All values below are estimates from a machine-learned model of what the named method would give, not calculations or measurements. Some random noise has been added.

Estimated binding energy (energy released when two neutral defects form a neutral pair) for Na on the Sc sublattice next to vanadium occupying one Sc site in Sc2O3 (ML-HSE06): about 5.7 eV.
Q: What is the ML-HSE06 neutral complex binding energy for a complex of Ag occupying one Ti site and the Al_i defect at nearest-neighbour separation in tetragonal SrTiO3? A: 6.6 eV.
At the ML-HSE06 level, the binding energy (cost of moving the two defects far apart, all species neutral) for Ta substituting for Ti as a nearest neighbour of Sc substituting for Ti in rutile TiO2 is 2.9 eV.
This section concerns the nearest-neighbour configuration of Sr substituting for Cu and Na at a site normally held by Cu in cuprite Cu2O, whose neutral-pair binding energy (positive when the pair is more stable than its separate neutral parts) in ML-HSE06 is 1.2 eV.
Entry for a single B interstitial in the first coordination shell of a single P atom replacing Al in rhombohedral LaAlO3: ML-HSE06 neutral-pair binding energy (positive when the pair is more stable than its separate neutral parts) = 3.09 eV.
Next is a pair of adjacent defects in monolayer WS2 comprising one Au atom in place of a host W atom and an extra S atom on the monolayer, where ML-HSE06 puts the binding energy (separated minus paired, all defects neutral) at 1.41 eV.
Density functional theory with ML-HSE06 puts the binding energy (drop in energy from two distant neutral defects to one neutral pair) for the 1NN complex of a single O vacancy with Co substituting for Zn in InGaZnO4 at about 0.1 eV.
This section concerns a pair of adjacent defects in cubic BN comprising a single Na interstitial and Fe at an interstitial site, whose pairing energy (isolated neutral defects minus neutral pair, positive if bound) in ML-HSE06 is 3.17 eV.
Question: For N at a site normally held by O paired with S substituting for O at nearest-neighbour distance in MgO (remark: all defects neutral), what is the binding energy in ML-HSE06? Answer: about 0.4 eV.
